According to ML-r2SCAN, orthorhombic ZnCuCe (No. 62) has a plasma energy ħω_p of 2.4 eV.
At the ML-r2SCAN+rVV10 level, Cu (001) on CaF2 (111) (fluorite type) (remark: this method failed a lab check) shows a separation work of 0.5 J/m².
At the ML-r2SCAN level, triclinic GaScSr9P3N5 (No. 1) shows a formation energy from the elements of -1.1 eV per atom.
At the ML-r2SCAN level, melt-quenched amorphous Ge-S-Te (30 at.% S and 8 at.% Te, balance Ge) (remark: a learned potential made the glass) shows a static dielectric constant of 22.
At the ML-r2SCAN+rVV10 level, CsNa2PSe4 (I-42m) (at 300 K) shows an isotopically pure lattice thermal conductivity of 0.6 W/mK.
According to ML-r2SCAN+U, monoclinic RaMn2O9P2 (No. 5) has a shear elastic modulus of 31 GPa.
According to ML-r2SCAN, a neutral Po vacancy defect (Vac_{Po}) in hexagonal MnGd6Po2 (No. 189) (Po-rich) has a formation energy of 3.8 eV.
At the ML-r2SCAN+D3 level, melt-quenched amorphous Se-As-Ge (19 at.% As and 15 at.% Ge, balance Se) (remark: a learned potential made the glass) shows an estimated bandgap without tail states of 1.8 eV.
At the ML-PBEsol level, the (0 1 1) surface plane of orthorhombic ZnV2Si (No. 63) shows a surface energy σ of 2.1 J/m².
According to ML-r2SCAN+rVV10, hexagonal SrAgP (0001) on a tetragonal CdSiAs2 (110) substrate (remark: this method failed a lab check) has an ideal work of separation (W_sep) of 0.9 J/m².
At the ML-r2SCAN+rVV10 level, orthorhombic Zr2Se (100) on a cubic C (111) substrate (remark: this method failed a lab check) shows an ideal work of separation (W_sep) of 4.5 J/m².
According to ML-r2SCAN+rVV10, Fd-3m YPt2(100) on I-42d AgAlTe2(101) (remark: this method failed a lab check) has an ideal work of separation (W_sep) of 1.8 J/m².
According to ML-r2SCAN, a Sn3Sc gate electrode on Al2O3 (remark: a learned potential made the glass; this method failed a lab check) has an effective metal work function of 3.9 eV.
According to ML-r2SCAN, the (0 1 0) surface plane of orthorhombic TiScO3 (No. 62) has a surface energy σ of 1.5 J/m².
According to ML-r2SCAN with HSE06's shift, melt-quenched amorphous Hf-Se-In (25 at.% Se and 7 at.% In, balance Hf) (remark: a learned potential made the glass; this method failed a lab check) has an estimated Tauc band gap of 2.6 eV.
According to ML-PBEsol, orthorhombic Ni3GeO (No. 63) has a room-temperature resistivity of 31 μΩ·cm.